Properties predicted by machine learning (not calculations):

Compound  Symmetry  Case  Functional  Remark  Result
Al$_{x}$Ga$_{1-x}$P (x = 0.5625)–In$_{0.25}$Al$_{0.625}$Ga$_{0.125}$As$_{0.3125}$Sb$_{0.6875}$ heterointerface, (110) orientation, at the in-plane lattice constant of InP  -  -  ML-HSE06+SOC  this method failed a lab check  conduction band offset ΔE$_{c}$ (positive if lower in Al$_{0.5625}$Ga$_{0.4375}$P) 0.49 eV
amorphous Hf$_{0.12}$Ag$_{0.04}$Se$_{0.84}$  -  -  ML-r2SCAN+rVV10  a learned potential made the glass  formation energy relative to the pure elements -0.25 eV atom⁻¹
SrMn$_{2}$O$_{5}$  P1  -  ML-r2SCAN+U+rVV10  -  bulk modulus B$_{0}$ 106 GPa
Hf$_{3}$Si  P4$_{2}$/n  (120)-oriented surface  ML-r2SCAN+rVV10  -  specific surface energy 2.38 J/m2